Estimated by a model fitted to DFT

[surrogate r2SCAN+rVV10] CdSe(110) (F-43m) covered by Fe3Al2Si4(010) (Cmcm) (remark: this method failed a lab check: work of separation): ideal work of separation = 1.42 J/m^2
[surrogate r2SCAN+rVV10] TaTe2(20-1) (C2/m) covered by NbGa3(101) (I4/mmm): ideal work of separation = 1.06 J/m^2
[surrogate r2SCAN+rVV10] P4/nmm Ba2OTe(001) on Fm-3m Cs2ZrCl6(100): ideal work of separation = 0.19 J/m^2
[surrogate r2SCAN+rVV10] NbB2(10-11) (P6/mmm) covered by Ta2Se(001) (P4/nmm): ideal work of separation = 0.63 J/m^2
[surrogate r2SCAN+rVV10] Pt(111) (Fm-3m) covered by Tc(10-10) (P63/mmc): ideal work of separation = 5.08 J/m^2
[surrogate r2SCAN+rVV10] Pd3Sn(111) (Pm-3m) covered by LiPd(0001) (P-6m2): ideal work of separation = 2.85 J/m^2
[surrogate r2SCAN+rVV10] C2/m TaAs2(20-1) on P21/c Pt5Se4(001): ideal work of separation = 1.35 J/m^2
[surrogate r2SCAN+rVV10] W(100) (Im-3m) covered by PdSi(111) (Pnma): ideal work of separation = 4.97 J/m^2